Within ML-r2SCAN meta-GGA, SrHf$_2$O$_5$ (Pbam) is found to have a shear modulus of 70 GPa.
Y$_4$Po$_2$Te$_2$As (C2/m) was studied in ML-r2SCAN meta-GGA, where its shear modulus equals 30.0 GPa.
Within ML-r²SCAN+rVV10, Ba$_3$GeBr$_2$ (P2/m) is found to have a shear modulus of 12.2 GPa.
Within ML-r2SCAN meta-GGA, In3Se2S2 (R-3m) is found to have a shear modulus of 15.8 GPa.
Within ML-r²SCAN+rVV10, Cs$_8$Tl$_3$Br$_4$Cl$_7$ (Cmcm) is found to have a shear modulus of 5.8 GPa.
AuScSb (P4/nmm) was studied in ML-r²SCAN+rVV10, where its shear modulus equals 28.8 GPa.
Within ML-r2SCAN meta-GGA, CaAu3Al7 (P-3) is found to have a shear modulus of 48.8 GPa.
Cu$_3$SiTe$_3$ (P-1) was studied in ML-r2SCAN meta-GGA, where its shear modulus equals 16.2 GPa.
Ba$_3$MgAl (Cmcm) was studied in ML-r2SCAN meta-GGA, where its shear modulus equals 10.4 GPa.
Within ML-DFT (PBEsol), Ta$_3$BeB$_5$ (Amm2) is found to have a shear modulus of 230 GPa.
Ag$_3$STe$_4$ (P4/nmm) was studied in ML-r2SCAN meta-GGA, where its shear modulus equals 12.4 GPa.
Ru2Re3O2N8H5 (Cm) was studied in ML-r²SCAN+rVV10, where its shear modulus equals 79 GPa.